Machine-learning estimates (not first-principles results):

glassy Zr0.66Ta0.34O2.17
functional: ML-r2SCAN+rVV10
remark: a learned potential made the glass
ΔE_f: -3.44 eV per atom

glassy Mg0.17Sb0.16Te0.67
functional: ML-r2SCAN+rVV10
remark: a learned potential made the glass
ΔE_f: -0.21 eV per atom

amorphous Zr73Al27 oxynitride with 28% N
functional: ML-r2SCAN+rVV10
remark: a learned potential made the glass
ΔE_f: -2.95 eV per atom

amorphous Ta57Si17Ge13W13 oxide
functional: ML-r2SCAN+rVV10
remark: a learned potential made the glass
ΔE_f: -2.74 eV per atom

melt-quenched amorphous Mo0.44Cu0.38Al0.18
functional: ML-r2SCAN
remark: a learned potential made the glass
ΔE_f: 0.14 eV per atom

amorphous Si44Mg37La11K8 oxide
functional: ML-r2SCAN+rVV10
remark: a learned potential made the glass
ΔE_f: -3.08 eV per atom

melt-quenched amorphous Ni–Fe–P (50 at.% Ni, 40 at.% Fe and 10 at.% P)
functional: ML-r2SCAN
remark: a learned potential made the glass
ΔE_f: -0.07 eV per atom

glassy Si–C–H (31 at.% Si, 32 at.% C and 37 at.% H, 2.045 g/cc)
functional: ML-r2SCAN+rVV10
remark: a learned potential made the glass
ΔE_f: 0.03 eV per atom

amorphous Si73Y27 oxide
functional: ML-r2SCAN+rVV10
remark: a learned potential made the glass
ΔE_f: -3.20 eV per atom

amorphous P40Fe20B22Ta18
functional: ML-r2SCAN
remark: a learned potential made the glass
ΔE_f: -0.19 eV per atom

amorphous Zn63Sn29Zr8 oxide
functional: ML-r2SCAN+rVV10
remark: a learned potential made the glass
ΔE_f: -1.84 eV per atom

amorphous Ge44Ta21Se35
functional: ML-r2SCAN+rVV10
remark: a learned potential made the glass
ΔE_f: -0.26 eV per atom

glassy AlZrLaOxNy (Al:Zr:La = 67:17:16, O:N = 66:34)
functional: ML-r2SCAN+rVV10
remark: a learned potential made the glass
ΔE_f: -2.68 eV per atom

amorphous Ni59Fe33P8 oxide
functional: ML-r2SCAN+rVV10
remark: a learned potential made the glass
ΔE_f: -1.81 eV per atom

amorphous Ni oxynitride with 50% N
functional: ML-r2SCAN+rVV10
remark: a learned potential made the glass
ΔE_f: -0.29 eV per atom

glassy Ge0.05P0.15Te0.5Se0.3
functional: ML-r2SCAN+rVV10
remark: a learned potential made the glass
ΔE_f: 0.07 eV per atom

melt-quenched amorphous Co0.91Mo0.09
functional: ML-r2SCAN
remark: a learned potential made the glass
ΔE_f: 0.17 eV per atom

melt-quenched amorphous Zn0.41Fe0.4In0.19 (2.527 g/cc)
functional: ML-r2SCAN+rVV10
remark: a learned potential made the glass
ΔE_f: 0.28 eV per atom

melt-quenched amorphous Mo0.84B0.16
functional: ML-r2SCAN
remark: a learned potential made the glass
ΔE_f: 0.18 eV per atom

glassy Fe0.43Ni0.08B0.49
functional: ML-r2SCAN
remark: a learned potential made the glass
ΔE_f: -0.03 eV per atom

amorphous Y49Zr38Al13 oxynitride with 30% N
functional: ML-r2SCAN+rVV10
remark: a learned potential made the glass
ΔE_f: -3.05 eV per atom

amorphous Fe44Nb16B26P14
functional: ML-r2SCAN
remark: a learned potential made the glass
ΔE_f: -0.19 eV per atom

glassy HfAlZrOxNy (Hf:Al:Zr = 73:23:4, O:N = 16:84)
functional: ML-r2SCAN+rVV10
remark: a learned potential made the glass
ΔE_f: -1.98 eV per atom

amorphous As47Al31Hf22 oxide
functional: ML-r2SCAN+rVV10
remark: a learned potential made the glass
ΔE_f: -2.55 eV per atom